{"compound": "In0.125Ga0.875P–GaAs0.875P0.125 heterointerface, strained to GaAs (001)", "method": "ML-HSE06+SOC", "remark": "this method failed a lab check", "electron barrier from the first layer into the second [eV]": -0.07}
{"compound": "TlSe2", "space_group": "Pnnm", "system": "Ge_Se defect", "method": "ML-r2SCAN with HSE06 band edges", "remark": "further charges may be stable", "transition level above valence band (0/-1) [eV]": 0.63}
{"compound": "Ti2NH2", "space_group": "P-3m1", "method": "ML-r2SCAN", "resistivity at 300 K [μΩ cm]": 18.0}
{"compound": "1L ZrS2 in contact with Au (110)", "method": "ML-r2SCAN+rVV10", "unrelaxed work of separation [J/m²]": 0.82}